# Neural-network predictions for possibly hypothetical materials (not calculations)

| Crystal | Symmetry | Functional | ΔHf [eV per atom] |
|---|---|---|---|
| TaVNiPt5 | P4/mmm, tetragonal | ML-r²SCAN | -0.59 |
| ScAg2Bi | P4/mmm, tetragonal | ML-r²SCAN | -0.25 |
| La2NiPt3Zn4 | P-4m2, tetragonal | ML-PBEsol | -0.70 |
| Ni2Ga2W3MoO16 | P1 | ML-HSE06 | -1.91 |